Rough figures, taken from calculations and perturbed at random.

The substitutional impurity energy on the silicon site in the bulk region of Si0.5Ge0.5, referenced to the principal interface site obtained with approximate r2SCAN for an interfacial Zn_Ge or Zn_Si defect in the Si0.5Ge0.5/Si(001) heterostructure (impurity sheet density 1.69×10¹⁴ cm⁻²) (remark: the alloy is an ordered stand-in) is -0.05 eV.
Result for H as an interstitial at the interface of GaAs on Ge(110) (1.46×10¹⁴ per cm²) (remark: another sort of site lies lower), approximate r2SCAN level, interstitial site energy at the interface, referenced to the main interface site: 0.0 eV.
Density functional theory with approximate r2SCAN puts the energy of the substitutional solute deep inside the Si region, relative to the primary interface site for an interfacial Se_Ge or Se_Si defect in the Si0.5Ge0.5/Si(111) heterostructure (impurity sheet density 1.95×10¹⁴ cm⁻²) (remark: the alloy is an ordered stand-in) at 0.0 eV.
The approximate r2SCAN value of the site energy w.r.t. the main interface site (substitutional, 1st Si atomic layer) for GaP on Si(001) with Mg incorporated on Si sites at the interface (impurity sheet density 1.69×10¹⁴ cm⁻²) is about -0.01 eV.
Approximate r2SCAN | Ge replacing Ga or In at the interface of In0.5Ga0.5P grown on GaAs(001) (impurity sheet density 1.56×10¹⁴ cm⁻²) | substitutional impurity energy on the gallium site in the bulk region of In0.5Ga0.5P, referenced to the principal interface site | about 0.1 eV
What does approximate r2SCAN give for the energy for Si-site substitution in the second Si0.5Ge0.5 atomic layer with respect to the main interfacial site of an interfacial Sn_Ge or Sn_Si defect in the Si0.5Ge0.5/Si(110) heterostructure (impurity sheet density 1.19×10¹⁴ cm⁻²) (remark: the alloy is an ordered stand-in)? about 0.08 eV.
The approximate HSE06 result for the substitutional impurity energy on the gallium site in the bulk region of In0.25Ga0.75N, referenced to the principal interface site of Fe replacing Ga or In at the interface of In0.25Ga0.75N grown on GaN(0001) (impurity sheet density 2.85×10¹⁴ cm⁻²) (remark: a nearly equal site gives another shift) is -0.02 eV.
Going by approximate HSE06, the interstitial energy in the silicon interior with respect to the main interface site for the hydrogen interstitial defect at the interface formed by Si0.75Ge0.25 on the (001) face of silicon (impurity sheet density 1.69×10¹⁴ cm⁻²) (remark: the alloy is an ordered stand-in) should be about 0.1 eV.
Approximate r2SCAN predicts the ΔE (substituting for Ge in Ge atomic layer 7, with respect to the main interfacial site) for Sn in place of Ge at the interface of GaAs on Ge(001) (1.55×10¹⁴ per cm²) to be about 0.2 eV.
The approximate HSE06 result for the energy for As-site substitution in the second GaAs atomic layer with respect to the main interfacial site of C in place of As at the interface of In0.25Ga0.75As on GaAs(001) (1.56×10¹⁴ per cm²) is about 0.1 eV.
As for the In0.5Al0.5As/In0.5Ga0.5As(001) heterojunction with an interfacial S_As defect (impurity sheet density 1.44×10¹⁴ cm⁻²), the energy for As-site substitution in the second In0.5Al0.5As atomic layer with respect to the main interfacial site with approximate r2SCAN comes out at -0.01 eV.
